Surrogate-model predictions

formula, functional, remark, result
monoclinic Li3TaO4(001) covered by orthorhombic SrHfO3(010), estimated r2SCAN+rVV10, -, separation work 2.43 J/m^2
orthorhombic TlAgTe(101) covered by rhombohedral RbLaS2(10-14), estimated r2SCAN+rVV10, -, separation work 0.48 J/m^2
hexagonal Pt2Si3(0001) covered by hexagonal SrPd5(10-10), estimated r2SCAN+rVV10, -, separation work 3.94 J/m^2
orthorhombic KO(110) covered by monoclinic Ni3Sn4(100), estimated r2SCAN+rVV10, this method failed a lab check: work of separation, separation work 1.1 J/m^2
P63/mmc RhTe(10-10) on Fm-3m LuN(100), estimated r2SCAN+rVV10, this method failed a lab check: work of separation, separation work 0.76 J/m^2
orthorhombic CaZrO3(100) covered by half-Heusler YPtSb(110), estimated r2SCAN+rVV10, -, separation work 1.09 J/m^2
orthorhombic Cu2GeTe3(101) covered by cubic Nb3Sn(111), estimated r2SCAN+rVV10, -, separation work 3.1 J/m^2
monoclinic VS4(11-1) covered by cubic AlP(110), estimated r2SCAN+rVV10, -, separation work 0.26 J/m^2
R-3m Ba2PCl(10-14) on Fm-3m RbF(100), estimated r2SCAN+rVV10, -, separation work 0.42 J/m^2
rhombohedral InF3(0001) covered by CsCl-type NdZn(111), estimated r2SCAN+rVV10, this method failed a lab check: work of separation, separation work 2.99 J/m^2
Pm-3m NbO(100) on P6/mmm TaB2(10-11), estimated r2SCAN+rVV10, -, separation work 3.69 J/m^2
A15 Nb3Au(111) covered by hexagonal Ti(0001), estimated r2SCAN+rVV10, -, separation work 4.21 J/m^2
orthorhombic LiC(011) covered by fcc Pd(110), estimated r2SCAN+rVV10, this method failed a lab check: work of separation, separation work 2.01 J/m^2
Fm-3m PrH2(111) on P63/m Nb3S4(10-10), estimated r2SCAN+rVV10, -, separation work 1.66 J/m^2
Im-3m Li(110) on R-3m LiCoO2(0001), estimated r2SCAN+rVV10, this method failed a lab check: work of separation, separation work 1.62 J/m^2
palmierite-type Sr3V2O8(0001) covered by hexagonal TiSe(10-10), estimated r2SCAN+rVV10, this method failed a lab check: work of separation, separation work 0.26 J/m^2
orthorhombic Ca3VN3(010) covered by fcc Pd(111), estimated r2SCAN+rVV10, this method failed a lab check: work of separation, separation work 1.95 J/m^2
Fd-3m Bi2Ru2O7(100) on Fd-3m ZnAl2S4(100), estimated r2SCAN+rVV10, this method failed a lab check: work of separation, separation work 2.5 J/m^2
rhombohedral BaNiF6(11-20) covered by hexagonal Co(10-10), estimated r2SCAN+rVV10, this method failed a lab check: work of separation, separation work 1.76 J/m^2
hexagonal BaAgP(10-10) covered by cubic SnTe(100), estimated r2SCAN+rVV10, -, separation work 0.86 J/m^2
C49 ZrSi2(021) covered by cubic TmAu(110), estimated r2SCAN+rVV10, -, separation work 2.47 J/m^2
film of TiN(001) on RuO2(110), estimated r2SCAN+rVV10, "this method has passed no lab check, and failed one on pairs that react", ideal work of separation (W_sep) 2.69 J/m^2
tetragonal PdHg(101) covered by tetragonal ZrSiSe(001), estimated r2SCAN+rVV10, -, separation work 0.7 J/m^2
Pna21 MgSiN2(010) on R-3c InF3(10-14), estimated r2SCAN+rVV10, -, separation work 2.64 J/m^2